Output of a DFT surrogate for possibly hypothetical materials (not first-principles results):

ML-r²SCAN+rVV10 gives two-layer AgTe (remark: this method failed a lab check) a separation work of 0.366 J m-2.
ML-r²SCAN+rVV10 predicts that two-layer As4Te3Se3 (remark: this method failed a lab check) has a separation work of 0.332 J m-2.
ML-r²SCAN+rVV10 predicts that two-layer SeO2 (remark: this method failed a lab check) has a separation work of 0.340 J m-2.
ML-r²SCAN+rVV10 predicts that two-layer AsI3 (remark: this method failed a lab check) has a separation work of 0.209 J m-2.
ML-r²SCAN+rVV10 gives two-layer ZrTeS (remark: this method failed a lab check) a separation work of 0.283 J m-2.
ML-r²SCAN+rVV10 gives two-layer MnCoTe4 (remark: this method failed a lab check) a separation work of 0.512 J m-2.
ML-r²SCAN+rVV10 predicts that bilayer WCu2S4 (remark: this method failed a lab check) has a separation work of 0.277 J m-2.
ML-r²SCAN+rVV10 predicts that two-layer Mg2Al2Te5 (remark: this method failed a lab check) has a separation work of 0.227 J m-2.
ML-r²SCAN+rVV10 predicts that two-layer HfTiTe4 (remark: this method failed a lab check) has a separation work of 0.338 J m-2.
ML-r²SCAN+rVV10 gives two-layer NbNi2Te2 (remark: this method failed a lab check) a separation work of 0.376 J m-2.
ML-r²SCAN+rVV10 predicts that bilayer FeI2 (remark: this method failed a lab check) has a separation work of 0.216 J m-2.
ML-r²SCAN+rVV10 predicts that two-layer ScSbTe4 (remark: this method failed a lab check) has a separation work of 0.337 J m-2.
ML-r²SCAN+rVV10 gives bilayer MgCl2 (remark: this method failed a lab check) a separation work of 0.168 J m-2.
ML-r²SCAN+rVV10 predicts that bilayer NbTe2Br2 (remark: this method failed a lab check) has a separation work of 0.239 J m-2.
ML-r²SCAN+rVV10 predicts that two-layer WTaCl5 (remark: this method failed a lab check) has a separation work of 0.229 J m-2.
ML-r²SCAN+rVV10 gives two-layer ZrS5 (remark: this method failed a lab check) a separation work of 0.272 J m-2.
ML-r²SCAN+rVV10 predicts that two-layer NbRuSe4 (remark: this method failed a lab check) has a separation work of 0.371 J m-2.
ML-r²SCAN+rVV10 gives two-layer AgGaP2S6 (remark: this method failed a lab check) a separation work of 0.263 J m-2.
ML-r²SCAN+rVV10 predicts that two-layer Ta2CdSe6 (remark: this method failed a lab check) has a separation work of 0.316 J m-2.
ML-r²SCAN+rVV10 predicts that two-layer Ni2PTe2 (remark: this method failed a lab check) has a separation work of 0.361 J m-2.
ML-r²SCAN+rVV10 gives two-layer VSiTe3 (remark: this method failed a lab check) a separation work of 0.290 J m-2.
ML-r²SCAN+rVV10 gives two-layer TaTe2I2 (remark: this method failed a lab check) a separation work of 0.243 J m-2.
ML-r²SCAN+rVV10 gives bilayer Nb2CS2 (remark: this method failed a lab check) a separation work of 0.384 J m-2.
ML-r²SCAN+rVV10 gives two-layer MgCu3Cl2(OH)6 (remark: this method failed a lab check) a separation work of 0.740 J m-2.